Estimated by a model fitted to DFT

Q: What does surrogate HSE06 give for the La_Hf-V_Hf complex in HfSiO4 in I41/amd?
A: The binding energy of the neutral pair is 1.35 eV.

Task: estimate the ML-HSE06 result for the B_C substitutional defect with substitutional Sn on the Si site as its nearest neighbour in 3C-SiC in F-43m.
Answer: binding energy (positive if they attract) (B_C(-1) + Sn_Si(0) → B_C–Sn_Si(-1)) 0.09 eV

Q: What does surrogate HSE06 give for an I_O substitution paired with an In atom occupying an Al site in α-Al2O3 (remark: shallow levels aren't counted)?
A: The E(+1/-1) − E_VBM is 6.82 eV.

Q: What does ML-HSE06 give for the first-neighbour pair formed by N on the O sublattice and an extra N atom between lattice sites in cubic Y2O3 in Ia-3?
A: The neutral binding energy is 1.89 eV.

Task: estimate the estimated HSE06 result for a complex of N at a Sb site and Si replacing a Sb atom in zinc-blende GaSb.
Answer: complex binding energy with E_F at mid-gap -0.09 eV

Task: estimate the ML-predicted DFT-HSE06 result for vanadium migration by the interstitial mechanism in ZnO in P63mc (wurtzite, charge 0).
Answer: migration barrier 0.97 eV

Q: What does estimated HSE06 give for the P_C-Pd_C pair in diamond?
A: The binding energy of the neutral pair is 3.12 eV.

Task: estimate the ML-estimated HSE06 result for a single K atom replacing Si as a nearest neighbour of a single K interstitial in β-Si3N4.
Answer: binding energy for E_F pinned at mid-gap 2.43 eV

Q: What does estimated HSE06 give for the Ca_B-Sn_B pair in bulk hexagonal BN?
A: The binding energy of the -2 complex is 0.02 eV.

Task: estimate the ML-HSE06 result for the C_Ge substitutional defect and one Te atom in place of a host Ge atom side by side in diamond-cubic Ge in Fd-3m.
Answer: stabilization energy of the pair in C_Ge(0) + Te_Ge(+2) → C_Ge–Te_Ge(+2) -0.21 eV

Q: What does surrogate HSE06 give for P at a site normally held by In and one Cl atom in an interstitial position side by side in zinc-blende InP in F-43m (remark: shallow levels aren't counted)?
A: The E_C − ε(+3/+2) is 1.22 eV.

Task: estimate the surrogate HSE06 result for Li substituting for Ga in the first coordination shell of a vacancy left by a missing Ga atom in wurtzite GaN (remark: shallow levels aren't counted).
Answer: 0/-1 ionization level above the VBM 1.27 eV

Q: What does ML-predicted HSE06 give for substitutional Ag on the Si site with B substituting for Si as its nearest neighbour in zinc-blende SiGe in F-43m (an ordered alloy)?
A: The complex binding energy, Ag_Si(0) + B_Si(-1) → Ag_Si–B_Si(-1) is 0.19 eV.

Task: estimate the ML-estimated HSE06 result for one Co atom in an interstitial position directly beside the Fe_Ga substitutional defect in zinc-blende GaP (remark: shallow levels aren't counted).
Answer: location of ε(0/-1) above the valence band edge 2.13 eV

Q: What does ML-predicted HSE06 give for a complex of Sc replacing an Al atom and an extra, interstitial Ni atom in wurtzite AlN (remark: shallow levels aren't counted)?
A: The ε(+2/+1) measured down from the conduction band edge is 4.45 eV.

Q: What does estimated HSE06 give for Cd substituting for Si adjacent to a single Sn atom replacing Si in α-quartz SiO2?
A: The E_B (neutral) is 0.52 eV.

Q: What does ML-HSE06 give for the Cl_Si-Sn_Si pair in silicon?
A: The reaction energy gain for Cl_Si(+2) + Sn_Si(0) → Cl_Si–Sn_Si(+2) is 0.5 eV.

Q: What does estimated HSE06 give for a nearest-neighbor pair of a missing O atom and Mo at a La site in rhombohedral LaAlO3 (remark: shallow levels aren't counted)?
A: The position of the +3/+2 level above the VBM is 3.17 eV.

Task: estimate the estimated HSE06 result for a complex of barium replacing a gallium atom and silicon substituting for arsenic in zinc-blende GaAs.
Answer: complex binding energy with E_F at the valence band's top 0.78 eV

Q: What does surrogate HSE06 give for an extra Li atom between lattice sites next to N at an interstitial site in rock-salt MgO?
A: The binding energy (positive if they attract) (Li_i(+1) + N_i(+3) → Li_i–N_i(+4)) is -0.83 eV.

Task: estimate the ML-predicted HSE06 result for Hf on Ti's site next to interstitial K in anatase TiO2.
Answer: binding energy (positive if they attract) (Hf_Ti(0) + K_i(+1) → Hf_Ti–K_i(+1)) -0.05 eV

Q: What does ML-HSE06 give for migration of interstitial Pt in ZrO2 in P42/nmc (tetragonal, charge 0)?
A: The migration barrier is 1.51 eV.

Task: estimate the ML-estimated HSE06 result for W replacing a Zn atom beside P in place of one Te atom in cubic ZnTe.
Answer: neutral-state association energy 1.55 eV

Task: estimate the ML-predicted HSE06 result for Cd at a site normally held by Hf with Mo on the Hf sublattice as its nearest neighbour in monoclinic HfO2 in P21/c (remark: shallow levels aren't counted).
Answer: transition level above valence band (0/-1) 3.09 eV

Q: What does ML-predicted r2SCAN give for interstitially diffusing Ni in charge state +3 in Y3Al5O12 (garnet)?
A: The long-range migration barrier is 0.93 eV.

Q: What does surrogate HSE06 give for Hf interstitial in the +2 charge state in zinc-blende CdTe?
A: The activation energy for migration is 1.24 eV.

Task: estimate the ML-HSE06 result for Cd in place of one Ge atom next to In in place of one Ge atom in quartz-type GeO2.
Answer: stabilization energy of the pair in Cd_Ge(0) + In_Ge(0) → Cd_Ge–In_Ge(0) 1.12 eV

Q: What does surrogate HSE06 give for a complex of barium substituting for gallium and an extra, interstitial gallium atom in β-Ga2O3?
A: The energy released by the reaction Ba_Ga(-1) + Ga_i(+3) → Ba_Ga–Ga_i(+2) is 1.77 eV.

Q: What does ML-estimated HSE06 give for Ga on W's site next to Ta on W's site in 2H-WSe2 in P63/mmc?
A: The binding energy of the complex formed via Ga_W(0) + Ta_W(-1) → Ga_W–Ta_W(-1) is 0.1 eV.

Task: estimate the surrogate HSE06 result for the nearest-neighbour pair of one Hf atom in place of a host Sn atom and one Hf atom in place of a host Sn atom in rutile SnO2 in P42/mnm.
Answer: binding energy in the neutral charge state 0.15 eV

Q: What does ML-HSE06 give for the interstitial Zr atom, q = +2 in YF3 in Pnma (orthorhombic)?
A: The migration barrier is 1.74 eV.

Q: What does ML-estimated HSE06 give for the +2 state of Mg in interstitial configuration in SnO in P4/nmm (tetragonal)?
A: The diffusion barrier is 0.64 eV.